crystal, method, remark, n-type SBH [eV]
PdTe2 contact on 3C-SiC(110), ML-r2SCAN with HSE06 band edges, this method failed a lab check, 0.41
ErS contact on GaN(10-10), ML-r2SCAN with HSE06 band edges, this method failed a lab check; 4f levels left out, 0.77
GdB6 contact on 3C-SiC(110), ML-r2SCAN with HSE06 band edges, this method failed a lab check; 4f levels left out, 0.63
V2AlC contact on CdS(0001), ML-r2SCAN with HSE06 band edges, this method failed a lab check, -0.18
CoSi2 contact on O-terminated diamond(111), ML-r2SCAN with HSE06 band edges, this method failed a lab check, 2.63
NiAs2 contact on O-terminated diamond(001), ML-r2SCAN with HSE06 band edges, this method failed a lab check, 2.98
ScIn3 contact on InAlAs2(110), ML-r2SCAN with HSE06 band edges, this method failed a lab check, 0.36
PdSn4 contact on SiGe(110), ML-r2SCAN with HSE06 band edges, this method failed a lab check, 0.84
Hf5Si3 on InAs(001), ML-r2SCAN with HSE06 band edges, this method failed a lab check, -0.35
ScIn3 contact on 6H-SiC(0001), ML-r2SCAN with HSE06 band edges, this method failed a lab check, 0.97
VCoSi contact on AlGaAs2(001), ML-r2SCAN with HSE06 band edges, this method failed a lab check, 0.98
K on β-Ga2O3(010), ML-r2SCAN with HSE06 band edges, this method failed a lab check, 0.35
RuO2 on InGaP2(001), ML-r2SCAN with HSE06 band edges, this method failed a lab check, 0.93
Pt3In contact on CdZnTe2(001), ML-r2SCAN with HSE06 band edges, this method failed a lab check, 0.73
YCu5 contact on Si(001), ML-r2SCAN with HSE06 band edges, this method failed a lab check, 0.22
Mg2La on 4H-SiC(0001), ML-r2SCAN with HSE06 band edges, this method failed a lab check, 1.17
YSn3 contact on diamond(001), ML-r2SCAN with HSE06 band edges, this method failed a lab check, 4.45
Ca5Au2 contact on AlGaN2(000-1), ML-r2SCAN with HSE06 band edges, this method failed a lab check, 2.04
CaSi2 contact on ZnS(001), ML-r2SCAN with HSE06 band edges, this method failed a lab check, 0.79
HfRh3 contact on AlGaN2(10-10), ML-r2SCAN with HSE06 band edges, this method failed a lab check, 2.04
Hf5Ge3 contact on 3C-SiC(110), ML-r2SCAN with HSE06 band edges, this method failed a lab check, 0.48
TiRh3 contact on Si(111), ML-r2SCAN with HSE06 band edges, this method failed a lab check, 0.62
Zr5Ge3 on β-Ga2O3(001), ML-r2SCAN with HSE06 band edges, this method failed a lab check, -0.03
ZrVSi contact on AlGaN2(000-1), ML-r2SCAN with HSE06 band edges, this method failed a lab check, 1.94